Crystal	Space group	System	Functional	Formation energy [eV]
YSn3S4	Pm	neutral S vacancy, S-rich	ML-HSE06+D3	2.30
tetragonal Ag2ZnGeTe4	I-4	neutral Te-site vacancy, Te-rich limit	ML-r²SCAN+rVV10	1.79
monoclinic Gd2CoGeO6	P21/c	neutral O-site vacancy, O-rich limit	ML-r²SCAN+U	5.51
monoclinic Hg3V2O8	P21/c	neutral vanadium-site vacancy, V-rich limit	ML-r2SCAN	11.57
orthorhombic RbBePO4	Pna21	neutral O-site vacancy, O-rich limit	ML-r2SCAN	5.08
monoclinic TiSn3O8	P2	neutral O-site vacancy, O-rich limit	ML-r2SCAN	4.14
La4Lu2TaGa2Fe	C222	neutral Ga vacancy, Ga-rich	ML-r2SCAN	2.42
monoclinic CuMg2IO6	P21/c	neutral O-site vacancy, O-rich limit	ML-r2SCAN	1.63